The following values are all machine-learning estimates of the named functional's results, rather than calculations or measurements. Some random noise has been added.

Surrogate r2SCAN | interstitial Cl sitting between the PdGa film and the Si(110) surface (remark: an idealized interface) | best-site segregation energy (interface minus semiconductor interior) | -3.56 eV
The value we adopt for the surrogate r2SCAN dopant segregation energy of one Mo atom in an interstitial position at the Si(110) face beneath a layer of Zr$_{5}$Ge$_{3}$ (Mn5Si3 type) (remark: an idealized interface) is -3.1 eV.
The entry for an overlayer of Co(0001) on SiO$_{2}$(101) (α-cristobalite structure) with a sheet density of 2.4e14 H atoms per cm² at the buried interface (remark: this method failed a lab check: a work of adhesion's change between two substrates) records the surrogate r²SCAN+rVV10 interfacial work of separation as about 0.4 J/m^2.
For a missing As atom neighboring substitutional Br on the As site in cubic BAs, the surrogate HSE06 binding energy E$_{b}$ (neutral defects, isolated defects minus complex) is 1.7 eV.
Note that the surrogate HSE06 complex binding energy for neutral pair from neutral constituents (energy released on pairing) for a defect pair of indium substituting for germanium and iron substituting for silicon in zincblende Si0.5Ge0.5 (ordered alloy structure) is 0.5 eV.
Here the impurity-modified work of separation for CuZn(110) deposited over O at a coverage of 1/4 ML on GaN(10$\bar{1}$0) (wurtzite structure) (remark: this method failed its lab check) is given by surrogate r²SCAN+rVV10 as 1.63 J/m^2.
For the trapping energy (energy released when the neutral cluster binds one more neutral interstitial) for the complex formed when interstitial Pt joins a single N4V defect in diamond-cubic Ge (Fd-3m), the surrogate HSE06 value is about 1.0 eV.
For the Mn–Al complex (Mn_{Ge}–Al_{Ge}) in zinc-blende SiGe (an ordered alloy), the surrogate HSE06 association energy for neutral defects (positive means attraction) is 0.7 eV.
The surrogate r2SCAN segregation energy (best interface site versus semiconductor bulk, negative values favour pile-up) for a substitutional Mg atom at the interface between Ag and SiGe(100) (remark: an idealized interface) is -1.6 eV.
Method: surrogate r²SCAN+rVV10; property: interfacial work of separation; structure: a film of Ag(111) on VSi$_{2}$(11$\bar{2}$1) (C40 structure) with 1.9e14 atoms/cm² of B at the interface (remark: this method has passed no lab check, and failed one on pairs that react); value: about 2.3 J/m^2.
